Estimates, from a fitted model

Table. ML-estimated band gap energy [eV].
N0.99As0.01 is 7.33
Ge<sub>3</sub>Rb<sub>2</sub>S<sub>8</sub>Zn is 3.23
K<sub>0.06</sub>Rb<sub>0.94</sub>BiF<sub>6</sub> is 4.49
Tb3AsS5Br2 is 2.33
Cs2Sn0.9In0.1I5.95 is 1.21
Br<sub>4</sub>InPd is 2.38
Ba<sub>4</sub>FS<sub>8</sub>Sb<sub>3</sub> is 2.05
AsBa<sub>2</sub>Br is 1.67
BaAg<sub>1.2</sub>Li<sub>2.8</sub>As<sub>2</sub> is 1.17
K2PtS10 is 1.85
Mg2Zn2Hg2Ge3S12 is 2.79
BiCuSe<sub>3</sub> is 0.56
CaCu<sub>3</sub>S<sub>12</sub>Ti<sub>4</sub> is 0.35
Be2Si0.89Hf0.11O4 is 8.08
SiI<sub>3.22</sub>Br<sub>0.78</sub> is 3.34
CaGeS<sub>4</sub>Sr is 3.28